Ga4SiC4 in P63mc, Ga migration by the vacancy mechanism, charge: 3, path: the easiest by ML-r2SCAN on a learned potential's paths => migration barrier 1.3 eV
cubic PtZn2Ga in Fm-3m, platinum vacancy diffusion, path: the easiest by ML-r2SCAN on a learned potential's paths => migration barrier 1.5 eV
monoclinic Ag2Al2GeO6 in C2/m, oxygen vacancy diffusion, ion charge: -2, path: the easiest by ML-HSE06 on a learned potential's paths => migration barrier 1.3 eV
ZnSr3Ti4O12 in P4/mmm, O migration by the vacancy mechanism, charge: -2, path: the easiest by ML-HSE06 on a learned potential's paths => migration barrier 0.6 eV
rhombohedral ordered SiAs0.5P0.5 in R3m, phosphorus vacancy diffusion, path: the easiest by ML-r2SCAN on a learned potential's paths => migration barrier 1.4 eV
cubic NaTbS2 in Fd-3m, interstitial sodium (Na(i)) diffusion, ion charge: 1, path: the easiest by ML-r2SCAN on a learned potential's paths => migration barrier 0.5 eV
MgSiN2 in I-42d, Mg migration by the vacancy mechanism, charge: 2, path: the easiest by ML-r2SCAN on a learned potential's paths => migration barrier 0.8 eV
tetragonal AgGa3As2Te2 in P-4m2, silver vacancy diffusion, ion charge: 1, path: the easiest by ML-r2SCAN+rVV10 on a learned potential's paths => migration barrier 0.5 eV
trigonal LiTlCuF6 in P321, interstitial lithium (Li(i)) diffusion, ion charge: 1, path: the easiest by ML-HSE06 on a learned potential's paths => migration barrier 0.3 eV
monoclinic YFeGe2 in P2_1/m, interstitial germanium (Ge(i)) diffusion, path: the easiest by ML-r2SCAN on a learned potential's paths => migration barrier 0.3 eV
anti-bixbyite Be3P2, phosphorus vacancy diffusion, ion charge: 3, path: the easiest by ML-HSE06 on a learned potential's paths => migration barrier 1.9 eV
Ba7VSb2Ru16O51 in P31m, Ba migration by the interstitial mechanism, charge: 2, path: the easiest by ML-HSE06 on a learned potential's paths => migration barrier 1.5 eV
orthorhombic BaYCuTe3 in Cmcm, interstitial copper (Cu(i)) diffusion, ion charge: 1, path: the easiest by ML-HSE06 on a learned potential's paths => migration barrier 0.7 eV
Y3Cu2Te in Cmmm, Y migration by the vacancy mechanism, path: the easiest by ML-r2SCAN on a learned potential's paths => migration barrier 0.8 eV
cubic Gd3Sc5O12 in Ia-3d, gadolinium vacancy diffusion, ion charge: 3, path: the easiest by ML-r2SCAN on a learned potential's paths => migration barrier 2.8 eV
tetragonal RhAl3 in I4/mmm, interstitial aluminum (Al(i)) diffusion, path: the easiest by ML-r2SCAN on a learned potential's paths => migration barrier 0.4 eV
monoclinic Lu6Sn4O17 in P2/c, lutetium vacancy diffusion, ion charge: 3, path: the easiest by ML-HSE06 on a learned potential's paths => migration barrier 2.2 eV
monoclinic ScVTe2O8 in P2_1/c, tellurium vacancy diffusion, ion charge: 2, path: the easiest by ML-HSE06 on a learned potential's paths => migration barrier 1.7 eV
NaTlW2O8 in P2/c, W migration by the vacancy mechanism, charge: 1, path: the easiest by ML-r2SCAN on a learned potential's paths => migration barrier 2.3 eV
LiAgBi4S7 in C2/m, Bi migration by the interstitial mechanism, charge: 3, path: the easiest by ML-HSE06 on a learned potential's paths => migration barrier 0.7 eV
CsMnP4O12 in P21, O migration by the interstitial mechanism, charge: -2, path: the easiest by ML-r2SCAN on a learned potential's paths => migration barrier 0.9 eV
LiTlHgZnS4 in I-4, Hg migration by the interstitial mechanism, charge: 1, path: the easiest by ML-HSE06 on a learned potential's paths => migration barrier 0.5 eV
trigonal Cr2Se3 in P-31c, selenium vacancy diffusion, ion charge: -2, path: the easiest by ML-r2SCAN+rVV10 on a learned potential's paths => migration barrier 1.6 eV
Tl2CeNpSe4 in P2/m, Se migration by the vacancy mechanism, path: the easiest by ML-HSE06 on a learned potential's paths => migration barrier 1.1 eV